A fitted model's guesses for possibly hypothetical materials (not simulated directly):

[ML-HSE06] Na3MnMo2O6 (sodium manganese molybdenum oxide) (C2/m): predicted bandgap energy = 1.98 eV
[ML-HSE06] SrMg3Te4 (P3m1): predicted bandgap energy = 2.52 eV
[ML-G0W0 with spin-orbit coupling] Rb2W3O9(TeO3) (R3): predicted bandgap energy = 4.26 eV
[ML-HSE06] Bi15AlV16O64 (bismuth aluminum vanadium oxide) (I-4m2): predicted bandgap energy = 3.90 eV
[ML-HSE06] Si4Ge2W3Au3Se21 (P2/m): predicted bandgap energy = 0.28 eV
[an ML model of an optimally tuned hybrid with spin-orbit coupling] LuBa3N3 (lutetium barium nitride) (P6_3/mmc): predicted bandgap energy = 1.32 eV
[ML-HSE06] W7Sb(P2O7)8 (P-1): predicted bandgap energy = 1.07 eV
[ML-HSE06+D3] Zn2GaFe3Te2S6 (Pm): predicted bandgap energy = 1.17 eV
[ML-HSE06] Ag2NiPO4 (Pmn2_1): predicted bandgap energy = 0.33 eV
[ML-HSE06] Th2ZrO6 (C2/c): predicted bandgap energy = 5.68 eV
[ML-GW (G₀W₀@r²SCAN)] pyrochlore Sn2Ta2O7: predicted bandgap energy = 2.55 eV
[ML-HSE06] LaTiGeO4(PO4) (P3_1): predicted bandgap energy = 5.00 eV